Surrogate-model predictions

bulk hexagonal BN, interstitial Be next to interstitial Ni
functional: surrogate HSE06
binding energy (positive if they attract) (Fermi level at mid-gap): 1.18 eV

monoclinic HfO2 [P21/c], complex of interstitial hydrogen and an extra, interstitial hafnium atom
functional: ML-estimated HSE06
binding energy (positive if they attract) (H_i(+1) + Hf_i(+2) → H_i–Hf_i(+3)): 0.97 eV

bulk 2H-MoS2, nearest-neighbour configuration of the H_i defect and substitutional Ga on the Mo site
functional: ML-HSE06
complex binding energy for total charge -1: 1.37 eV

anatase TiO2 [I41/amd], complex of C in place of one Ti atom and interstitial Mn
functional: ML-HSE06
binding energy for C_Ti(0) + Mn_i(+1) → C_Ti–Mn_i(+1): 1.55 eV

β-Ga2O3, interstitial Na atom adjacent to Fe occupying one Ga site
functional: ML-HSE06
binding energy (positive if they attract) (Fermi level at the host's own trapped hole's level): -0.26 eV

zinc-blende SiGe [F-43m], N on Ge's site next to interstitial vanadium (V, which isn't a vacancy), an ordered alloy
functional: ML-predicted HSE06
binding energy (positive if they attract) (Fermi level at the valence band's top): 0.83 eV

α-quartz SiO2, Fe substituting for Si next to substitutional Fe on the Si site
functional: ML-HSE06
energy released by the reaction Fe_Si(0) + Fe_Si(0) → Fe_Si–Fe_Si(0): 0.74 eV

wurtzite BeO, In_Be-Si_Be pair
functional: ML-predicted HSE06
binding energy (positive if they attract) (between neutral defects): 1.07 eV

4H-SiC, one Al atom in place of a host Si atom next to one F atom in an interstitial position
functional: surrogate HSE06
binding energy (Fermi level at the valence band's top): 0.88 eV

bixbyite In2O3 [Ia-3], Cl on O's site next to a vacancy of O
functional: ML-HSE06
neutral complex dissociation energy: -0.05 eV

2H-WSe2 [P63/mmc], Sn occupying one W site as a nearest neighbour of substitutional Sn on the W site
functional: estimated HSE06
energy lowering upon pairing, Sn_W(0) + Sn_W(0) → Sn_W–Sn_W(0): -0.01 eV

alpha-quartz GeO2 [P3121], Ca_Ge-N_O complex
functional: surrogate HSE06
binding energy (positive if they attract) (Ca_Ge(0) + N_O(+2) → Ca_Ge–N_O(+2)): 3.62 eV

sapphire (Al2O3), Ba at a site normally held by Al with a single Zn atom replacing Al as its nearest neighbour
functional: ML-estimated HSE06
charge-conserving binding energy for Ba_Al(+1) + Zn_Al(-1) → Ba_Al–Zn_Al(0): 0.96 eV

hexagonal La2O3, Ge on La's site next to Sc on La's site
functional: ML-HSE06
fixed-charge binding energy (q = +2): 0.35 eV

crystalline InGaZnO4, with Ga and Zn ordered in rows, F_O-Re_Zn complex
functional: ML-estimated HSE06
binding energy (positive if they attract) (F_O(+1) + Re_Zn(+2) → F_O–Re_Zn(+3)): -0.8 eV

diamond cubic Si [Fd-3m], cobalt atom at an interstitial site beside a S_Si substitution
functional: ML-HSE06
binding energy for S_Si(0) + Co_i(+1) → S_Si–Co_i(+1): 0.9 eV

bixbyite Y2O3, B substituting for Y next to Zr at an Y site
functional: ML-HSE06
binding energy for B_Y(+2) + Zr_Y(+1) → B_Y–Zr_Y(+3): -0.02 eV

zircon-type HfSiO4, 1NN complex of one Zr atom in place of a host Hf atom with one O atom in place of a host Hf atom
functional: surrogate HSE06
reaction energy gain for O_Hf(+1) + Zr_Hf(0) → O_Hf–Zr_Hf(+1): 0.15 eV

2H-WS2 [P63/mmc], C on S's site next to Sc on W's site
functional: ML-predicted HSE06
binding energy evaluated at mid-gap: 0.03 eV

zinc-blende AlAs, Cd on Al's site next to interstitial Cr
functional: surrogate HSE06
binding energy, neutral complex from neutral partners: 2.01 eV

diamond, nearest-neighbor pair of Na substituting for C and Br replacing a C atom
functional: ML-predicted HSE06
binding energy (positive if they attract) (Br_C(+1) + Na_C(0) → Br_C–Na_C(+1)): 6.19 eV

wurtzite AlN, nearest-neighbor pair of interstitial iron and a Sn_Al substitution
functional: estimated HSE06
binding energy associated with Sn_Al(+1) + Fe_i(+2) → Sn_Al–Fe_i(+3): -1.26 eV

ZB GaAs, interstitial Li directly beside H at an interstitial site
functional: surrogate HSE06
binding energy of the pair in charge state 0: 0.8 eV

beta-Si3N4 [P63/m], gallium atom occupying a silicon site paired with the nitrogen vacancy
functional: estimated HSE06
binding energy (attraction positive) for Ga_Si(-1) + v_N(+1) → Ga_Si–v_N(0): 1.77 eV

diamond-cubic Ge [Fd-3m], complex of one Cl atom in an interstitial position and As at a site normally held by Ge at nearest-neighbour separation
functional: ML-estimated HSE06
binding energy of the neutral pair: 0.62 eV

zinc-blende InP, nearest-neighbour configuration of Zn at a site normally held by In and the K_In substitutional defect
functional: ML-HSE06
stabilization energy of the pair in K_In(-2) + Zn_In(-1) → K_In–Zn_In(-3): -0.42 eV

monoclinic ZrO2 [P21/c], interstitial Ni next to interstitial O
functional: surrogate HSE06
complex binding energy, Ni_i(+2) + O_i(-2) → Ni_i–O_i(0): 1.4 eV

wurtzite GaN, Cl_i interstitial beside substitutional Si on the Ga sublattice
functional: ML-HSE06
pair binding energy for a Fermi level at the valence band's top: -0.36 eV

wurtzite ZnO, Sb_Zn-N_i pair
functional: ML-estimated HSE06
binding energy of the 0 complex: 1.09 eV

rutile SnO2 [P42/mnm], single Ca atom replacing Sn directly beside one Y atom in place of a host Sn atom
functional: ML-predicted HSE06
binding energy in the neutral charge state: 1.28 eV

cuprite (Cu2O), nearest-neighbour configuration of a single Sc atom replacing Cu and the Mn-on-Cu substitution
functional: ML-predicted HSE06
binding energy when E_F lies at the valence band's top: -1.03 eV

zinc-blende GaSb, Ga_Sb substitutional defect in the first coordination shell of Ni occupying one Ga site
functional: ML-HSE06
binding energy of the neutral pair: 0.36 eV